Surrogate-model predictions

R-3m B6P(10-11) on Cmc21 Si2N2O(110) | ML-estimated r2SCAN+rVV10 | work of separation 2.07 J/m²
hexagonal Ru7B3 (0001) on top of hexagonal LaCu2 (10-10) | ML-estimated r2SCAN+rVV10 | work of separation 3.86 J/m²
cubic Au (100) on top of cubic InTe (111) | ML-estimated r2SCAN+rVV10 | work of separation 1.69 J/m²
tetragonal CaO2 (001) on top of cubic OsSi (110) | ML-estimated r2SCAN+rVV10 | work of separation 4.46 J/m²
orthorhombic ScGe2 (021) on top of cubic GaP (110) | ML-estimated r2SCAN+rVV10 (remark: this method failed a lab check: work of separation) | work of separation 1.3 J/m²
Ibam Ti6Ge5(011) on I41/amd Mo2N(100) | ML-estimated r2SCAN+rVV10 | work of separation 3.54 J/m²
orthorhombic GeS (100) on top of rhombohedral RbNdSe2 (10-14) | ML-estimated r2SCAN+rVV10 | work of separation 0.43 J/m²
cubic KMgF3 (100) on top of orthorhombic SiSe2 (110) | ML-estimated r2SCAN+rVV10 | work of separation 0.21 J/m²
orthorhombic perovskite-structured LaInO3 (010) covered by Sr (111) | ML-estimated r2SCAN+rVV10 (remark: this method failed a lab check: a work of adhesion's change between two substrates) | work of separation 3.12 J/m²
hexagonal Ti2AlN (0001) on top of tetragonal Zr5Te4 (100) | ML-estimated r2SCAN+rVV10 | work of separation 2.03 J/m²
TiO2-terminated cubic perovskite-structured SrTiO3 (001) covered by CuZn (110) | ML-estimated r2SCAN+rVV10 (remark: this method failed a lab check: a work of adhesion's change between two substrates) | work of separation 0.93 J/m²
tetragonal Pd4S (001) on top of rhombohedral LaAlO3 (10-14) | ML-estimated r2SCAN+rVV10 (remark: this method failed a lab check: work of separation) | work of separation 1.55 J/m²
molybdenum disilicide-structured WSi2 (001) covered by Cd (0001) | ML-estimated r2SCAN+rVV10 (remark: this method has passed no lab check, and failed one on pairs that react) | work of separation 1.58 J/m²
P-3m1 Ba5Ta4O15(0001) on Fm-3m Na2O(111) | ML-estimated r2SCAN+rVV10 | work of separation 0.84 J/m²
P212121 Ag2GeO3(010) on P-3m1 La2O3(0001) | ML-estimated r2SCAN+rVV10 | work of separation 1.28 J/m²
orthorhombic Hf3AlN (001) on top of rhombohedral PtTe (0001) | ML-estimated r2SCAN+rVV10 | work of separation 1.87 J/m²